Estimated by a model fitted to DFT

Zr(0001) on Na2O(110) (antifluorite structure) by surrogate r2SCAN+rVV10 (remark: this method failed a lab check: a work of adhesion's change between two substrates) => work of separation W_sep 1.86 J m⁻²
YSi(010)/Ti2AlN(10-10) interface by surrogate r2SCAN+rVV10 => work of separation W_sep 1.27 J m⁻²
PrCd(110)/ZnAl2O4(110) interface by surrogate r2SCAN+rVV10 (remark: this method failed a lab check: work of separation) => work of separation W_sep 1.94 J m⁻²
NiB(010)/LuIr2(110) interface by surrogate r2SCAN+rVV10 => work of separation W_sep 3.72 J m⁻²
Zr2Ni(110)/FeAs2(001) interface by surrogate r2SCAN+rVV10 (remark: this method failed a lab check: work of separation) => work of separation W_sep 4.26 J m⁻²
Fm-3m Au(100) on P42/nmc Zn3P2(001) by surrogate r2SCAN+rVV10 (remark: this method failed a lab check: work of separation) => work of separation W_sep 1.39 J m⁻²
P4/mmm MnPt(110) on Fm-3m LaMg3(110) by surrogate r2SCAN+rVV10 => work of separation W_sep 2.95 J m⁻²
Pt2Ge(11-21)/Ti3InN(111) interface by surrogate r2SCAN+rVV10 => work of separation W_sep 4.17 J m⁻²
Pd7Se2(001)/ZrS3(001) interface by surrogate r2SCAN+rVV10 (remark: this method failed a lab check: work of separation) => work of separation W_sep 0.71 J m⁻²
LaSeF(10-12)/SiC(100) (F-43m) interface by surrogate r2SCAN+rVV10 => work of separation W_sep 2.18 J m⁻²
rhombohedral MoS2(0001)/Mg2PN3(100) interface by surrogate r2SCAN+rVV10 => work of separation W_sep 0.47 J m⁻²
Ru5Si3(110)/Pt2Si(112) interface by surrogate r2SCAN+rVV10 => work of separation W_sep 4.14 J m⁻²
Si-terminated La2SiO5(010)/Sr(001) interface by surrogate r2SCAN+rVV10 (remark: this method failed a lab check: a work of adhesion's change between two substrates) => work of separation W_sep 0.8 J m⁻²
MgTiO3(10−14)/Ag(111) interface by surrogate r2SCAN+rVV10 (remark: this method failed a lab check: a work of adhesion's change between two substrates) => work of separation W_sep 0.7 J m⁻²
Ti2O(10-10)/LaMg(111) interface by surrogate r2SCAN+rVV10 => work of separation W_sep 2.85 J m⁻²
Fm-3m Co2MnSi(110) on P6/mmm YSi2(10-11) by surrogate r2SCAN+rVV10 => work of separation W_sep 2.97 J m⁻²
LaPt2(111)/YCu5(10-10) interface by surrogate r2SCAN+rVV10 => work of separation W_sep 2.74 J m⁻²
Fm-3m Pt(110) on R-3c LaAlO3(11-20) by surrogate r2SCAN+rVV10 (remark: this method failed a lab check: work of separation) => work of separation W_sep 1.78 J m⁻²
I4/mmm TiAl3(001) on Pnma GeSe(001) by surrogate r2SCAN+rVV10 (remark: this method failed a lab check: work of separation) => work of separation W_sep 1.6 J m⁻²
Pt3Si(11-1)/TlF(100) interface by surrogate r2SCAN+rVV10 (remark: this method failed a lab check: work of separation) => work of separation W_sep 0.84 J m⁻²
TiS3(001)/As2Se3(010) interface by surrogate r2SCAN+rVV10 => work of separation W_sep 0.27 J m⁻²
TiAl3(001)/cubic ZnS(111)A interface by surrogate r2SCAN+rVV10 (remark: this method failed a lab check: work of separation) => work of separation W_sep 1.44 J m⁻²
Zr-terminated CaZrO3(010)/Be(0001) interface by surrogate r2SCAN+rVV10 (remark: this method failed a lab check: a work of adhesion's change between two substrates) => work of separation W_sep 1.46 J m⁻²
Ca2ZnN2(001)/SrMoO4(001) interface by surrogate r2SCAN+rVV10 => work of separation W_sep 0.61 J m⁻²
ZrC(001)/Be(0001) interface by surrogate r2SCAN+rVV10 (remark: this method has passed no lab check, and failed one on pairs that react) => work of separation W_sep 2.3 J m⁻²
P6/mmm TaB2(10-12) on Fm-3m RbI(110) by surrogate r2SCAN+rVV10 (remark: this method failed a lab check: work of separation) => work of separation W_sep 0.71 J m⁻²
MoB2(10-14)/Ba2Bi2O5(100) interface by surrogate r2SCAN+rVV10 (remark: this method failed a lab check: work of separation) => work of separation W_sep 1.51 J m⁻²
TaAs(103)/Fe(100) interface by surrogate r2SCAN+rVV10 => work of separation W_sep 3.24 J m⁻²
Ni(110)/V3Sb(111) interface by surrogate r2SCAN+rVV10 => work of separation W_sep 4.94 J m⁻²
PtGe2(110)/Mg3P2(110) interface by surrogate r2SCAN+rVV10 (remark: this method failed a lab check: work of separation) => work of separation W_sep 1.24 J m⁻²
NdZn(110)/RbAlF4(100) interface by surrogate r2SCAN+rVV10 (remark: this method failed a lab check: work of separation) => work of separation W_sep 0.66 J m⁻²
NaCl(110)/Sb(0001) interface by surrogate r2SCAN+rVV10 (remark: this method failed a lab check: a work of adhesion's change between two substrates) => work of separation W_sep 0.25 J m⁻²